Estimates for ideal, clean interfaces

When P63/mcm Zr5Si3(10-10) on P213 PtAl(110) is calculated with ML-estimated r²SCAN+rVV10, the work of separation is 3.71 J/m².
When LiGa(110) (Fd-3m) deposited on Ni3Se2(10-11) (R32) is calculated with ML-estimated r²SCAN+rVV10, the work of separation is 1.23 J/m².
We ran ML-estimated r²SCAN+rVV10 on Fm-3m NdSe(100) on Cmcm KCuO2(010) (remark: this method failed a lab check: work of separation) and found that its work of separation is 1.75 J/m².
We ran ML-estimated r²SCAN+rVV10 on NiSi2(110) (Fm-3m) deposited on NbIr3(111) (Pm-3m) and found that its work of separation is 4.33 J/m².
When CoSi(100) (P213) deposited on Ca4Al6O13(100) (I-43m) is calculated with ML-estimated r²SCAN+rVV10 (remark: this method failed a lab check: work of separation), the work of separation is 1.03 J/m².
When Ba2Nb5O9(001) (P4/mmm) deposited on In(001) (I4/mmm) is calculated with ML-estimated r²SCAN+rVV10, the work of separation is 0.91 J/m².
When a film of Ga(010) on Pd-terminated PdCoO2(0001) (delafossite type) is calculated with ML-estimated r²SCAN+rVV10 (remark: this method has passed no lab check, and failed one on pairs that react), the work of separation is 4.11 J/m².
We ran ML-estimated r²SCAN+rVV10 on In(001) (I4/mmm) deposited on NbAs2(001) (C2/m) and found that its work of separation is 1.87 J/m².
We ran ML-estimated r²SCAN+rVV10 on MnTiO3(10-14) (R-3) deposited on HfO2(100) (Pca21) and found that its work of separation is 1.85 J/m².
When P4/mmm TiAlN2(001) [rock salt (100)] on P21/m Ir4Si5(001) is calculated with ML-estimated r²SCAN+rVV10, the work of separation is 2.66 J/m².
We ran ML-estimated r²SCAN+rVV10 on a film of Sn(100) on AlN(11−20) (wurtzite type) (remark: this method failed its lab check) and found that its work of separation is 0.99 J/m².
We ran ML-estimated r²SCAN+rVV10 on Ca3Ti2O7(100) (Cmc21) deposited on Ba2NF(10-14) (R-3m) and found that its work of separation is 1.39 J/m².
We ran ML-estimated r²SCAN+rVV10 on Nb2Se(001) (C2/m) deposited on Pt2Si(100) (I4/mmm) and found that its work of separation is 1.59 J/m².
When Pt2Si3(10-10) (P63/mmc) deposited on AlAs(100) (F-43m) is calculated with ML-estimated r²SCAN+rVV10 (remark: this method failed a lab check: work of separation), the work of separation is 1.34 J/m².
We ran ML-estimated r²SCAN+rVV10 on GaSe(0001) (P63/mmc) deposited on Bi2O2Se(112) (I4/mmm) and found that its work of separation is 0.32 J/m².
When SiO2(100) (P41212) deposited on InAs(110) (F-43m) is calculated with ML-estimated r²SCAN+rVV10, the work of separation is 1.36 J/m².
We ran ML-estimated r²SCAN+rVV10 on Y2C(0001) (R-3m) deposited on Al2O3(0001) (R-3c) (remark: this method failed a lab check: work of separation) and found that its work of separation is 1.87 J/m².
We ran ML-estimated r²SCAN+rVV10 on Pd20Te7(01-12) (R-3) deposited on TiB(101) (Pnma) and found that its work of separation is 4.14 J/m².
We ran ML-estimated r²SCAN+rVV10 on NdS(100) (Fm-3m) deposited on MoSe2(0001) (P63/mmc) (remark: this method failed a lab check: work of separation) and found that its work of separation is 0.61 J/m².
We ran ML-estimated r²SCAN+rVV10 on ZrAl3(001) (I4/mmm) deposited on NbN(10-10) (P-6m2) and found that its work of separation is 3.48 J/m².
We ran ML-estimated r²SCAN+rVV10 on I4/mmm Ba4As2O(001) on F-43m ZnSe(100) and found that its work of separation is 1.07 J/m².
When WN(10-10) (P-6m2) deposited on ThCu2P2(0001) (P-3m1) is calculated with ML-estimated r²SCAN+rVV10 (remark: this method failed a lab check: work of separation), the work of separation is 1 J/m².
When PrH2(110) (Fm-3m) deposited on ZnO(11-20) (P63mc) is calculated with ML-estimated r²SCAN+rVV10 (remark: this method failed a lab check: work of separation), the work of separation is 1.83 J/m².
When Nb3Si2(100) (P4/mbm) deposited on Nb5Si3(110) (I4/mcm) is calculated with ML-estimated r²SCAN+rVV10, the work of separation is 4.16 J/m².